Machine-learning estimates, not calculations

[ML-estimated hybrid DFT (HSE06)] 3C-SiC (No. 216), complex formed by a S dopant on a C site and an As dopant on a C site (SC–AsC) (remark: shallow levels aren't counted): (+3/+2) triple donor level above the valence band = 1.95 eV
[ML-hybrid DFT (HSE06)] rutile GeO2 (No. 136), complex formed by Co in an interstitial position and a Fe dopant on a Ge site (Co(i)–Fe(Ge)) (remark: shallow levels aren't counted): (+2/+1) double donor level above the valence band = 0.81 eV
[estimated hybrid DFT (HSE06)] monoclinic HfO2, complex formed by N in an interstitial position and Cr in an interstitial position (N(i)–Cr(i)) (remark: shallow levels aren't counted): (+7/+6) transition level above the valence band = 0.27 eV
[ML-estimated hybrid DFT (HSE06)] monoclinic ZrO2 (No. 14), complex formed by Cr in an interstitial position and a Ge dopant on a Zr site (Cr(i)–Ge(Zr)) (remark: shallow levels aren't counted): (-1/-2) double acceptor level above the valence band = 4.48 eV